Calculated results with some random noise added

{"formula": "wurtzite GaN", "sg": "P63mc", "case": "As on N's site next to Zn on Ga's site", "xc": "approximate HSE06 hybrid DFT", "remark": "As_N–Zn_Ga can rearrange into a lower defect", "binding energy of the complex (As_N^{+} + Zn_Ga^{-} → (As_N-Zn_Ga)^{0}, energy released on pairing) [eV]": 0.86}